Approximate values from a learned model (not calculations):

Formula	Theory	Remark	Electron barrier [eV]
AuIn2 on diamond(110)	ML-r2SCAN with HSE06 band edges	this method failed a lab check	3.98
Au3Cu/H-terminated diamond(100) metal-semiconductor junction	ML-r2SCAN with HSE06 band edges	this method failed a lab check	4.91
Sc5Si3/CdTe(001) metal-semiconductor junction	ML-r2SCAN with HSE06 band edges	this method failed a lab check	0.22
ZrRu2/AlGaN2(10-10) metal-semiconductor junction	ML-r2SCAN with HSE06 band edges	this method failed a lab check	1.85
WNi4 on 4H-SiC(0001)	ML-r2SCAN with HSE06 band edges	this method failed a lab check	1.52
TaSn2/InAlAs2(110) metal-semiconductor junction	ML-r2SCAN with HSE06 band edges	this method failed a lab check	0.66
NbSn2/AlN(10-10) metal-semiconductor junction	ML-r2SCAN with HSE06 band edges	this method failed a lab check	2.39
HfOs/AlGaN2(000-1) metal-semiconductor junction	ML-r2SCAN with HSE06 band edges	this method failed a lab check	1.90
TaPd3 on α-Ga2O3(0001)	ML-r2SCAN with HSE06 band edges	this method failed a lab check	0.85
VRh/Cd2SeTe(001) metal-semiconductor junction	ML-r2SCAN with HSE06 band edges	this method failed a lab check	0.12
NiP/Ge(100) metal-semiconductor junction	ML-r2SCAN with HSE06 band edges	this method failed a lab check	0.59
LaTe/ZnO(10-10) metal-semiconductor junction	ML-r2SCAN with HSE06 band edges	this method failed a lab check	-0.23
YNi3/Si(110) metal-semiconductor junction, with segregated In	ML-r2SCAN with HSE06 band edges	this method failed a lab check	0.46
FeAl/Si(100) metal-semiconductor junction	ML-r2SCAN with HSE06 band edges	this method failed a lab check	0.44
ScZn/AlP(110) metal-semiconductor junction	ML-r2SCAN with HSE06 band edges	this method failed a lab check	0.39
Ti2Pd/O-terminated diamond(111) metal-semiconductor junction	ML-r2SCAN with HSE06 band edges	this method failed a lab check	3.04
TiTe on ZnO(0001)	ML-r2SCAN with HSE06 band edges	this method failed a lab check	-0.75
Ir2Si/CdS(0001) metal-semiconductor junction	ML-r2SCAN with HSE06 band edges	this method failed a lab check	0.38
RhAs/β-Ga2O3(100) metal-semiconductor junction	ML-r2SCAN with HSE06 band edges	this method failed a lab check	1.05
Ni4B3/Si(100) metal-semiconductor junction, with segregated Y	ML-r2SCAN with HSE06 band edges	this method failed a lab check	0.34
MgIr2/In2AsP(001) metal-semiconductor junction	ML-r2SCAN with HSE06 band edges	this method failed a lab check	-0.11
Tm/β-Ga2O3(010) metal-semiconductor junction	ML-r2SCAN with HSE06 band edges	this method failed a lab check; 4f levels left out	0.08
YIr/Si(100) metal-semiconductor junction, with segregated Ge	ML-r2SCAN with HSE06 band edges	this method failed a lab check	0.24
IrGa/Ge(100) metal-semiconductor junction	ML-r2SCAN with HSE06 band edges	this method failed a lab check	0.61
Y5Si3/CdTe(110) metal-semiconductor junction	ML-r2SCAN with HSE06 band edges	this method failed a lab check	-0.14
HfAl3/AlN(000-1) metal-semiconductor junction	ML-r2SCAN with HSE06 band edges	this method failed a lab check	1.97
RhPb2/SiGe(110) metal-semiconductor junction	ML-r2SCAN with HSE06 band edges	this method failed a lab check	0.76
LaIr2/H-terminated diamond(111) metal-semiconductor junction	ML-r2SCAN with HSE06 band edges	this method failed a lab check	3.45
TaB2/Si(111) metal-semiconductor junction, with segregated Al	ML-r2SCAN with HSE06 band edges	this method failed a lab check	0.55
VSi2/c-BN(110) metal-semiconductor junction	ML-r2SCAN with HSE06 band edges	this method failed a lab check	2.96
Y5Ge3/SiGe(110) metal-semiconductor junction	ML-r2SCAN with HSE06 band edges	this method failed a lab check	0.53
YZn on Si(111)	ML-r2SCAN with HSE06 band edges	this method failed a lab check	0.25